A fitted model's guesses for materials that may not exist:

When Ra3ScGaRe2O10 (space group P4/mmm) is calculated with ML-r2SCAN+U (remark: without LO-TO splitting), the ω_max(Γ) is 739 cm-1.
When the β-Ga2O3 (001)–Zr3Au interface is calculated with ML-r2SCAN with HSE06 band edges (remark: this method failed a lab check), the n-type barrier height is -0.09 eV.
We ran ML-DFT (r2SCAN) on Mo2 O7 Sr1 (space group No. 215) and found that its static dielectric constant is 5.23.
We ran ML-r2SCAN with hybrid band edges on amorphous Tm0.9Al0.1O1.5 on Ge (remark: a learned potential made the glass; this method failed a lab check; 4f levels left out) and found that its conduction-band edge of Tm0.9Al0.1O1.5 above that of Ge is 2.73 eV.